Estimates for ideal, clean interfaces

* Cu2SnS3(010) (Cc)/GaN(11-20) (P63mc): estimated r²SCAN+rVV10 work of interfacial separation 0.69 J/m^2
* Fm-3m Ni(110) on Imma Zn2SnO4(100) [spinel (110)]: estimated r²SCAN+rVV10 (remark: this method failed a lab check: work of separation) work of interfacial separation 2.03 J/m^2